Estimated by a model fitted to DFT

{"formula": "Fd-3m YNi2(111) on F-43m GaSb(111)A", "xc": "ML-estimated r²SCAN+rVV10", "remark": "this method failed a lab check: work of separation", "interface separation energy [J/m^2]": 2.75}
{"formula": "Pnma Co2Si(100) on R-3m HgIn(01-12)", "xc": "ML-estimated r²SCAN+rVV10", "interface separation energy [J/m^2]": 2.66}
{"formula": "C2/m Ni3Sn4(001) on Fm-3m Yb(110)", "xc": "ML-estimated r²SCAN+rVV10", "interface separation energy [J/m^2]": 2.04}
{"formula": "I4/mmm TiAl3(001) on F-43m SiC(100)", "xc": "ML-estimated r²SCAN+rVV10", "remark": "this method failed a lab check: work of separation", "interface separation energy [J/m^2]": 4.95}
{"formula": "I4/mcm Mo2B(101) on Fd-3m ZrMo2(110)", "xc": "ML-estimated r²SCAN+rVV10", "interface separation energy [J/m^2]": 6.01}
{"formula": "P63/mmc Lu(10-10) on I4/mmm Gd2BiO2(101)", "xc": "ML-estimated r²SCAN+rVV10", "interface separation energy [J/m^2]": 2.5}
{"formula": "P21/m ZrS3(001) on Fm-3m LiCl(100)", "xc": "ML-estimated r²SCAN+rVV10", "interface separation energy [J/m^2]": 0.24}
{"formula": "Pnma Co2Si(100) on I4/mmm Ba2HfS4(001)", "xc": "ML-estimated r²SCAN+rVV10", "remark": "this method failed a lab check: work of separation", "interface separation energy [J/m^2]": 1.92}
{"formula": "P42/mnm MgH2(110) on P4/nmm LaOF(001)", "xc": "ML-estimated r²SCAN+rVV10", "interface separation energy [J/m^2]": 1.21}
{"formula": "Fm-3m YB12(111) on R-3m MgAl2Se4(0001)", "xc": "ML-estimated r²SCAN+rVV10", "remark": "this method failed a lab check: work of separation", "interface separation energy [J/m^2]": 0.26}
{"formula": "P-6m2 WC(10-11) on Fm-3m Na2S(110)", "xc": "ML-estimated r²SCAN+rVV10", "remark": "this method failed a lab check: work of separation", "interface separation energy [J/m^2]": 1.13}
{"formula": "P-62m Pd2Si(11-21) on Pm-3m ZrIr3(111)", "xc": "ML-estimated r²SCAN+rVV10", "interface separation energy [J/m^2]": 4.14}
{"formula": "R-3m Ti8C5(01-12) on I41/amd Sn(100)", "xc": "ML-estimated r²SCAN+rVV10", "interface separation energy [J/m^2]": 2.43}
{"formula": "P4/mmm SrNb4O6(001) on P4/mmm MnGa(001)", "xc": "ML-estimated r²SCAN+rVV10", "interface separation energy [J/m^2]": 1.69}
{"formula": "Fm-3m YH2(111) on P63/mmc Hf(10-10)", "xc": "ML-estimated r²SCAN+rVV10", "interface separation energy [J/m^2]": 2.3}
{"formula": "P63mc CdSe(11-20) on I41/a CaWO4(112)", "xc": "ML-estimated r²SCAN+rVV10", "interface separation energy [J/m^2]": 0.6}
{"formula": "I4/mcm Hf2Si(001) on Pm-3m KZnF3(100)", "xc": "ML-estimated r²SCAN+rVV10", "remark": "this method failed a lab check: work of separation", "interface separation energy [J/m^2]": 2.24}
{"formula": "Pm-3m YPt3(111) on P4/nmm LaOF(100)", "xc": "ML-estimated r²SCAN+rVV10", "remark": "this method failed a lab check: work of separation", "interface separation energy [J/m^2]": 1.15}
{"formula": "Pm-3m Pd3Sn(111) on P21/c MoO2(010)", "xc": "ML-estimated r²SCAN+rVV10", "interface separation energy [J/m^2]": 1.19}
{"formula": "Pnma TiSi(210) on Fm-3m Rb2O(100)", "xc": "ML-estimated r²SCAN+rVV10", "remark": "this method failed a lab check: work of separation", "interface separation energy [J/m^2]": 0.5}
{"formula": "Al3Sc(111) deposited on Pt-ended delafossite-type PtCoO2(0001)", "xc": "ML-estimated r²SCAN+rVV10", "remark": "this method has passed no lab check, and failed one on pairs that react", "work of interfacial separation per unit area [J/m^2]": 5.89}
{"formula": "Pm-3m ThTe(110) on Pm-3m YAg(100)", "xc": "ML-estimated r²SCAN+rVV10", "interface separation energy [J/m^2]": 1.67}
{"formula": "Cmcm ScGe2(010) on P21/c LaTaO4(001)", "xc": "ML-estimated r²SCAN+rVV10", "remark": "this method failed a lab check: work of separation", "interface separation energy [J/m^2]": 1.4}
{"formula": "Fm-3m Co2FeAl(100) on I-42d ZnSiAs2(100)", "xc": "ML-estimated r²SCAN+rVV10", "remark": "this method failed a lab check: work of separation", "interface separation energy [J/m^2]": 2.7}
{"formula": "Ta(110) deposited on anti-CdI2-type Nb2C(01−12)", "xc": "ML-estimated r²SCAN+rVV10", "remark": "this method has passed no lab check, and failed one on pairs that react", "work of interfacial separation per unit area [J/m^2]": 3.95}
{"formula": "Cmcm FeAl6(001) on Cmcm MgTi2O5(001)", "xc": "ML-estimated r²SCAN+rVV10", "remark": "this method failed a lab check: work of separation", "interface separation energy [J/m^2]": 1.41}
{"formula": "P63/mmc Ru(10-10) on Cmc21 HfGeTe4(010)", "xc": "ML-estimated r²SCAN+rVV10", "remark": "this method failed a lab check: work of separation", "interface separation energy [J/m^2]": 1.87}
{"formula": "Pm-3m TbHg(110) on Pm-3m Sr3BiN(110)", "xc": "ML-estimated r²SCAN+rVV10", "remark": "this method failed a lab check: work of separation", "interface separation energy [J/m^2]": 1.3}
{"formula": "Cmcm Fe3Al2Si4(010) on C2/c Cu6Sn5(100)", "xc": "ML-estimated r²SCAN+rVV10", "interface separation energy [J/m^2]": 2.16}
{"formula": "I41md NbAs(001) on Pm-3m Ti3AlN(110)", "xc": "ML-estimated r²SCAN+rVV10", "interface separation energy [J/m^2]": 4.46}
{"formula": "Fm-3m ZrN(100) on R32 Ni3Se2(10-11)", "xc": "ML-estimated r²SCAN+rVV10", "interface separation energy [J/m^2]": 1.62}
{"formula": "Fd-3m ZnGa2O4(110) on Cmc21 Sr2Nb2O7(010)", "xc": "ML-estimated r²SCAN+rVV10", "interface separation energy [J/m^2]": 1.02}